Rough figures, taken from calculations and perturbed at random.

For reference, the approximate r²SCAN lowest energy found relative to the nearest pair (charge -2, 3.66 Å apart) for the N-N pair (N$_{\mathrm{O}}$–N$_{\mathrm{O}}$) in monoclinic ZrO$_{2}$ is -0.2 eV.
System: Sb for Si in plane 3 (site 1, with 4 Si as neighbours) at a contact of amorphous Ti0.50Si0.50 on Si, sample 17; functional: approximate r2SCAN (VASP, unrelaxed); shift of the electron barrier: about -0.53 eV.
The approximate r²SCAN data give the segregation energy (from the interior of Ge) for Zn_Ge or Zn_Si at the Ge/Si(110) interface (0.8×10¹⁴ cm⁻²) as about 0.13 eV.
What does approximate HSE give for the shift of the band offsets (In0.5Al0.5As less InP) of the Fe-for-Al or Fe-for-In substitution at the heterointerface of In$_{0.5}$Al$_{0.5}$As on (001)-oriented InP (1.43×10¹⁴ cm⁻²)? 0.0 eV.
Question: For interstitial Cu (Cu$_{\mathrm{i}}$) diffusion in rutile SnO$_{2}$ (P4$_{2}$/mnm, #136, q = +2, unpaired electrons: 1), what is the migration barrier (along [0 0 1]) in approximate r²SCAN? Answer: 0.25 eV.
Note that the approximate HSE06 + SOC electron barrier from the first layer into the second for a MgS/HgMgS (12.5% Hg) heterostructure on a (001) GaAs substrate is about -0.75 eV.
Within the approximate HSE approximation, the binding energy (positive if they attract) (Fermi level at the conduction band's bottom) for the N-N pair (N$_{\mathrm{O}}$–N$_{\mathrm{O}}$) in HfSiO$_{4}$ (I4$_{1}$/amd, #141) takes the value about -0.43 eV.
The partition energy (inside Al0.25Ga0.75N less inside GaN) that approximate HSE assigns to Te incorporated on the N sublattice at the Al$_{0.25}$Ga$_{0.75}$N-on-GaN(0001) interface (2.85×10¹⁴ cm⁻²) is 0.10 eV.
As for Zn in Cu at 650 K, the segregation energy at the deepest site with approximate r²SCAN comes out at -0.33 eV.
We report the approximate r²SCAN lowest energy found relative to the nearest pair (charge -1, 4.71 Å apart) for the C-Ga pair (C$_{\mathrm{Ge}}$–Ga$_{\mathrm{Ge}}$) in Ge-I as 0.2 eV.
